Formula  Space group  Functional  Result
AuLaNi2  P63/mmc, No. 194  ML-r2SCAN  unscreened free-carrier plasma energy ħω_p 3.91 eV
Pt3W2Zr2  C2/m, No. 12  ML-r2SCAN  daylight transmittance of a 10 nm film 18.1 %